Estimated by a model fitted to DFT

| Crystal | Space group | System | Functional | Result |
|---|---|---|---|---|
| 4H-silicon carbide | No. 186 | nitrogen-on-silicon substitution next to a magnesium-on-silicon substitution | ML-HSE | binding energy of the complex (isolated defects minus complex) for Mg$_{Si}^{1-}$ + N$_{Si}^{1+}$ ⇌ (Mg$_{Si}$–N$_{Si}$)$^{0}$ 1.33 eV |
| sapphire (aluminum oxide) | - | yttrium-on-aluminum substitution next to a niobium-on-aluminum substitution | surrogate HSE | binding energy of the complex (isolated defects minus complex) for Nb$_{Al}^{1-}$ + Y$_{Al}^{0}$ ⇌ (Nb$_{Al}$–Y$_{Al}$)$^{1-}$ 0.52 eV |
| polar orthorhombic hafnia | No. 29 | interstitial beryllium next to an oxygen monovacancy | estimated HSE | binding energy of the complex (isolated defects minus complex) for V$_{O}^{2-}$ + Be$_{i}^{0}$ ⇌ (V$_{O}$–Be$_{i}$)$^{2-}$ 1.38 eV |